# Values estimated by a neural network for known or invented materials (not first-principles results)

| crystal | symmetry | system | theory | remark | result |
|---|---|---|---|---|---|
| EuSi2 on Si(111) | - | - | ML-r²SCAN with HSE06 band edges | this method failed a lab check | n-type Schottky barrier height 0.54 eV |
| KNa3Mn2S4 | Imma | - | ML-r²SCAN+rVV10 and HSE06 | - | low-frequency dielectric constant 8.1 |
| K6Cu3I4F5 | Pbca | - | ML-r²SCAN | - | ε_∞ 3.01 |
| Hf3AlAs8 | Cmmm | - | ML-r²SCAN, quasi-harmonic to first order | - | mean linear thermal expansion coefficient at 300 K from r2SCAN 10.5 10⁻⁶/K |
| Er6NiTe2 | P-62m | - | ML-r²SCAN+rVV10 | - | bulk modulus K 69 GPa |
| PtAu2MoO6 | P2/c | - | ML-r²SCAN, quasi-harmonic to first order | - | mean linear thermal expansion coefficient at 300 K from r2SCAN 5.3 10⁻⁶/K |
| MgSe(100) deposited on InSe(0001) (P-6m2) | - | - | ML-r²SCAN+rVV10 with HSE06 band edges | - | valence-band offset (MgSe minus InSe) 0.22 eV |
| Fe on 6H-SiC(000-1) | - | - | ML-r²SCAN with HSE06 band edges | this method failed a lab check | n-type Schottky barrier height 1.03 eV |
| Hg0.625Mg0.375Te/Zn0.125Cd0.125Mg0.75Te heterojunction on a (001) CdTe substrate | - | - | ML-HSE06 + spin-orbit coupling | this method failed a lab check | valence-band offset (Hg0.625Mg0.375Te minus Zn0.125Cd0.125Mg0.75Te) 0.55 eV |
| Au2NiCl9 | C2 | - | ML-r²SCAN+U | - | average electron effective mass 5.2 m_e |
| Tl4GeS4 | Cc | S interstitial (S_i) | ML-r²SCAN with HSE06 band edges | further charges may be stable | (+/0) level relative to the valence band maximum 0.48 eV |
| MoGa4 | Im-3m | (211) surface | ML-r²SCAN | - | E_vac − E_F 4.17 eV |
| amorphous Se58Al34Sb8 | - | - | ML-r²SCAN+rVV10 | a learned potential made the glass | E-modulus 32.6 GPa |
| SrAl2O6 | P-31m | - | ML-r²SCAN | - | direction-averaged coefficient of linear thermal expansion (CLTE) at 300 K 5.8 10⁻⁶/K |
| CaSe | Fm-3m | F on Se's site | ML-r²SCAN+rVV10 with HSE06 band edges | further charges may be stable | acceptor ionization energy (0/-) 3.11 eV |
| La9Y3Si4Se6S2 | P4/mmm | (1 1 2) facet | ML-RPBE | - | O adsorption energy (RPBE) -1.65 eV |
| LiCl(100) deposited on Ba2SnO4(001), fit 2 | - | - | ML-r²SCAN+rVV10 with HSE06 band edges | - | valence-band offset (LiCl minus Ba2SnO4) -1.21 eV |
| LaGaO3/BiSc0.25In0.75O3 heterojunction on a (001) BiSc0.25In0.75O3 substrate | - | - | an ML model of a dielectric-dependent hybrid + spin-orbit coupling | this method failed a lab check | conduction-band offset (BiSc0.25In0.75O3 minus LaGaO3) -0.91 eV |
| amorphous La2O3-Nb2O5-CaO (31.8 mol% Nb2O5 and 13.1 mol% CaO, balance La2O3) | - | - | ML-r²SCAN+rVV10 | a learned potential made the glass | E-modulus 78 GPa |
| Be12VS16 | P3221 | temperature: 300 | ML-r²SCAN | - | directionally averaged lattice thermal conductivity κ_l at 300 K for a monoisotopic composition (Peierls–Boltzmann equation, r2SCAN) 18.8 W/m·K |
| As2SeS2 | P21/c | F on S's site, in the growth that favours it most | ML-r²SCAN+rVV10 with HSE06 band edges | further charges may be stable | defect formation enthalpy with the Fermi energy at midgap 0.98 eV |
| BaCu3Ge3P3Se6 | C2/m | - | ML-r²SCAN | - | electronic part of the relative permittivity at the r²SCAN level 9.8 |
| LiPrW2S8 | P-1 | - | ML-r²SCAN | - | average electron effective mass 1.68 m_e |
| Cu(100)/1L WS2 junction | - | - | ML-r²SCAN+rVV10 | - | unrelaxed work of separation W_sep 0.95 J/m^2 |
| Be2Cu2TeO2 | Cm | interstitial Be | ML-DD-RSH-CAM | further charges may be stable | (+/0) level relative to the valence band maximum 1.65 eV |
| TlAgTe | Pnma | F on Te's site | ML-HSE | further charges may be stable | (+/0) level relative to the valence band maximum 0.89 eV |
| Nb3SI3Cl4 | P3m1 | - | ML-DD-r²SCANH with spin-orbit coupling | - | predicted band-gap energy 1.75 eV |
| K2RbNpH2O6 | P-1 | - | ML-r²SCAN and HSE06 | - | ε_∞ 2.76 |
| SrCdSi2Cl12 | R-3 | - | ML-r²SCAN+rVV10 | - | average electron effective mass 0.69 m_e |
| Na2(SeO3)2(SeO4) | Cmc21 | Na-site Cd (Cd_Na) | ML-HSE | further charges may be stable | acceptor ionization energy (0/-) 3.42 eV |
| MgHfSe3 | R3 | carriers: holes | ML-HSE06 with spin-orbit coupling where it matters, averaged at 300 K, over all directions | - | HSE06 mean hole effective mass m_h* 0.59 m_e |
| MgHf2Cu | P4/mmm | - | ML-r²SCAN | - | formation energy 0.03 eV per atom |